Learned estimates of DFT results for known or invented materials (not simulated directly)

ML-r2SCAN with HSE06 band edges predicts that YRh2 deposited on AlGaN2 (10-10) (remark: this method failed a lab check) has an electron barrier height of 2.3 eV.

ML-r2SCAN with HSE06 band edges gives Ag3Sn deposited on 3C-SiC (001) (remark: this method failed a lab check) an electron barrier height of 0.4 eV.

ML-r2SCAN with HSE06 band edges predicts that YGe deposited on CdS (0001) (remark: this method failed a lab check) has an electron barrier height of -0.4 eV.

ML-r2SCAN with HSE06 band edges predicts that Au3In deposited on InGaAs2 (110) (remark: this method failed a lab check) has an electron barrier height of 0.1 eV.